Estimated by a model fitted to DFT

Q: What does ML-predicted r²SCAN+rVV10 give for P6/mmm LaCu2(0001) on Pm-3m NdCd(110)?
A: The separation work is 2.3 J/m2.

Task: estimate the ML-predicted r²SCAN+rVV10 result for NbTe<sub>4</sub>(110) (P4/mcc) on TiS<sub>3</sub>(10-1) (P2<sub>1</sub>/m) (remark: this method failed a lab check: work of separation).
Answer: separation work 0.28 J/m2

Q: What does ML-predicted r²SCAN+rVV10 give for P-3m1 PdTe2(0001) on Fm-3m HgF2(111) (remark: this method failed a lab check: work of separation)?
A: The separation work is 0.8 J/m2.

Task: estimate the ML-predicted r²SCAN+rVV10 result for Ba<sub>3</sub>As<sub>14</sub>(010) (P2<sub>1</sub>/c) on RbBr(100) (Fm-3m).
Answer: separation work 0.18 J/m2

Q: What does ML-predicted r²SCAN+rVV10 give for KTaO<sub>3</sub>(110) (Pm-3m) on CaTiO<sub>3</sub>(100) (Pnma)?
A: The separation work is 2.66 J/m2.

Q: What does ML-predicted r²SCAN+rVV10 give for Sc<sub>5</sub>Si<sub>3</sub>(0001) (P6<sub>3</sub>/mcm) on Pd(111) (Fm-3m)?
A: The separation work is 4.24 J/m2.

Task: estimate the ML-predicted r²SCAN+rVV10 result for LaZn<sub>5</sub>(10-10) (P6/mmm) on PbTiO<sub>3</sub>(100) (P4mm) (remark: this method failed a lab check: work of separation).
Answer: separation work 2.2 J/m2

Task: estimate the ML-predicted r²SCAN+rVV10 result for Hf<sub>2</sub>Si(211) (I4/mcm) on ZrC(100) (Fm-3m).
Answer: separation work 2.7 J/m2

Task: estimate the ML-predicted r²SCAN+rVV10 result for I4/mcm Zr2Si(101) on Pm-3m VIr3(100).
Answer: separation work 4.99 J/m2

Q: What does ML-predicted r²SCAN+rVV10 give for the Li<sub>2</sub>SiO<sub>3</sub>(100)/Ce(001) interface (remark: this method failed a lab check: a work of adhesion's change between two substrates)?
A: The ideal work of separation (W<sub>sep</sub>) is 0.85 J/m2.

Task: estimate the ML-predicted r²SCAN+rVV10 result for Sn(110) (I4<sub>1</sub>/amd) on BaAgP(10-12) (P6<sub>3</sub>/mmc) (remark: this method failed a lab check: work of separation).
Answer: separation work 1.19 J/m2

Q: What does ML-predicted r²SCAN+rVV10 give for TiB(101) (Pnma) on CaMg<sub>2</sub>Sb<sub>2</sub>(0001) (P-3m1) (remark: this method failed a lab check: work of separation)?
A: The separation work is 2 J/m2.

Task: estimate the ML-predicted r²SCAN+rVV10 result for ScVO<sub>4</sub>(100) (I4<sub>1</sub>/amd) on BAs(111)A (F-43m).
Answer: separation work 1.54 J/m2

Task: estimate the ML-predicted r²SCAN+rVV10 result for the baddeleyite-structured ZrO<sub>2</sub>(111)/CuZn(110) interface (remark: this method failed a lab check: a work of adhesion's change between two substrates).
Answer: ideal work of separation (W<sub>sep</sub>) 0.9 J/m2

Q: What does ML-predicted r²SCAN+rVV10 give for Ta<sub>2</sub>AlC(0001) (P6<sub>3</sub>/mmc) on Pd<sub>3</sub>Te<sub>2</sub>(010) (Cmcm)?
A: The separation work is 3.58 J/m2.

Q: What does ML-predicted r²SCAN+rVV10 give for Cu(111) (Fm-3m) on MnIr(101) (P4/mmm)?
A: The separation work is 3.5 J/m2.

Task: estimate the ML-predicted r²SCAN+rVV10 result for P63/mmc Tb(0001) on P-3m1 PtSe2(0001).
Answer: separation work 2.44 J/m2

Task: estimate the ML-predicted r²SCAN+rVV10 result for TiSi<sub>2</sub>(001) (Cmcm) on Ti<sub>2</sub>O(01-11) (P-3m1).
Answer: separation work 3.25 J/m2

Q: What does ML-predicted r²SCAN+rVV10 give for GdAlO<sub>3</sub>(110) (Pnma) on La<sub>2</sub>Si<sub>2</sub>O<sub>7</sub>(001) (P2<sub>1</sub>/c)?
A: The separation work is 2.08 J/m2.

Task: estimate the ML-predicted r²SCAN+rVV10 result for Sr<sub>2</sub>TiO<sub>4</sub>(001) (I4/mmm) on La<sub>3</sub>TaO<sub>7</sub>(001) (Cmcm).
Answer: separation work 1.68 J/m2

Task: estimate the ML-predicted r²SCAN+rVV10 result for SrMg(111) (Pm-3m) on CoSn(20-21) (P6/mmm).
Answer: separation work 1.91 J/m2

Q: What does ML-predicted r²SCAN+rVV10 give for Sr<sub>2</sub>NBr(10-14) (R-3m) on K<sub>2</sub>Te(110) (Fm-3m)?
A: The separation work is 0.38 J/m2.

Q: What does ML-predicted r²SCAN+rVV10 give for P6/mmm NbB2(10-11) on Fm-3m Ir(110)?
A: The separation work is 4.65 J/m2.

Task: estimate the ML-predicted r²SCAN+rVV10 result for the Re-ended ReB<sub>2</sub>(0001)/Ba(110) interface (remark: this method has passed no lab check, and failed one on pairs that react).
Answer: ideal work of separation (W<sub>sep</sub>) 2.11 J/m2

Q: What does ML-predicted r²SCAN+rVV10 give for R-3m KLaS2(0001) on I4/mmm Cs2HgO2(101)?
A: The separation work is 0.78 J/m2.

Task: estimate the ML-predicted r²SCAN+rVV10 result for LaPt<sub>2</sub>(110) (Fd-3m) on LaTaO<sub>4</sub>(001) (P2<sub>1</sub>/c) (remark: this method failed a lab check: work of separation).
Answer: separation work 1.67 J/m2

Q: What does ML-predicted r²SCAN+rVV10 give for TaS<sub>3</sub>(10-2) (P2<sub>1</sub>/m) on NaTlO<sub>2</sub>(10-14) (R-3m) (remark: this method failed a lab check: work of separation)?
A: The separation work is 0.27 J/m2.

Task: estimate the ML-predicted r²SCAN+rVV10 result for Pd<sub>4</sub>S(110) (P-42<sub>1</sub>c) on MnIr(110) (P4/mmm).
Answer: separation work 4.02 J/m2

Task: estimate the ML-predicted r²SCAN+rVV10 result for I4/mcm TlInSe2(110) on P63/mmc LaSeF(10-12).
Answer: separation work 0.87 J/m2

Task: estimate the ML-predicted r²SCAN+rVV10 result for RbHoO<sub>2</sub>(0001) (R-3m) on InN(0001)B (P6<sub>3</sub>mc).
Answer: separation work 0.99 J/m2

Task: estimate the ML-predicted r²SCAN+rVV10 result for HfB<sub>2</sub>(10-11) (P6/mmm) on Ni(111) (Fm-3m).
Answer: separation work 4.38 J/m2

Q: What does ML-predicted r²SCAN+rVV10 give for Y<sub>2</sub>BiO<sub>2</sub>(001) (I4/mmm) on GaAs(100) (F-43m) (remark: this method failed a lab check: work of separation)?
A: The separation work is 2.08 J/m2.